# A fitted model's guesses

We ran ML-r²SCAN on amorphous Si0.62B0.3Zr0.08O0.653N0.798 (remark: a learned potential made the glass) and found that its low-frequency dielectric constant is 6.86.

When an ordered Mo0.75W0.25O3(21-31) slab [R32] (from the bulk band edges) is calculated with ML-HSE06, the ionization energy is 9.60 eV.

We ran ML-r2SCAN with HSE06's shift on amorphous Fe60B23Ga17 oxide (remark: a learned potential made the glass; this method failed a lab check) and found that its estimated Tauc optical gap is 3.99 eV.

We ran ML-r2SCAN+rVV10 with HSE06 band edges on a face-centered cubic Al(110)/CrVO4-type InVO4(001) Schottky contact (remark: this method failed a lab check) and found that its Schottky barrier to the conduction band is 0.77 eV.

We ran ML-r2SCAN+rVV10 on the PdBi2/1L-PtTe2 contact and found that its energy per unit area to separate the interface into unrelaxed slabs is 0.46 J/m^2.

We ran ML-r2SCAN+rVV10 on amorphous 67Y2O3–24Ta2O5–9Sc2O3 (mol%) (remark: a learned potential made the glass) and found that its formation energy relative to the pure elements is -3.67 eV atom⁻¹.

When Al4Zn2Zr [Cmmm] is calculated with ML-r²SCAN, the ωp is 4.98 eV.

When P-6m2 NbN(10-10) on P-3m1 CaMg2As2(0001) is calculated with ML-r2SCAN+rVV10 with HSE06 band edges (remark: this method failed a lab check), the Schottky barrier to the conduction band is 1.78 eV.

We ran ML-r2SCAN with HSE06 band edges on Ca on Y's site in CaY2Si2S8 [Cc] (in the growth that favours it most) (remark: further charges may be stable) and found that its formation energy (EF = Eg/2) is -0.01 eV.

When Fe on Ge's site in K2GeF6 [P-3m1] (in the growth that favours it most) is calculated with ML-r2SCAN with HSE06 band edges (remark: further charges may be stable), the formation energy (EF = Eg/2) is -0.30 eV.

When the FeB-type ZrSi(210)/CuPd(110) interface is calculated with ML-r2SCAN+rVV10 (remark: this method failed a lab check), the work of separation is 3.56 J/m^2.

When amorphous 55Ta2O5–45Y2O3 (mol%) is calculated with ML-r2SCAN+rVV10 (remark: a learned potential made the glass), the formation energy relative to the pure elements is -3.42 eV atom⁻¹.

We ran ML-r²SCAN on an Ag9Au3FePt3(100) slab [C2/m] and found that its electron work function is 4.57 eV.

When Fm-3m GeTe(100) on I41/amd ScVO4(100) is calculated with ML-r2SCAN+rVV10 with HSE06 band edges, the ΔEv (GeTe relative to ScVO4) is 4.02 eV.

When Al5CuS7Te [P-3m1] is calculated with ML-r2SCAN+rVV10, the average lattice thermal conductivity κL at 300 K without isotope scattering (Boltzmann transport equation, r2SCAN) is 6.2 W/mK.

When NaO9V4 [Pc] is calculated with ML-r2SCAN+U, the rigidity modulus is 35.8 GPa.